Estimated by a model fitted to DFT

Compound  Symmetry  System  Functional  Remark  Result
monoclinic HfO2  P21/c  La on Hf's site next to interstitial Be  ML-estimated HSE  shallow levels aren't counted  transition level above valence band (+1/-1) 4.53 eV
alpha-aluminium oxide  R-3c  complex of a N atom occupying an O lattice site and the Co interstitial  ML-predicted HSE  shallow levels aren't counted  transition level above valence band (+1/0) 4.3 eV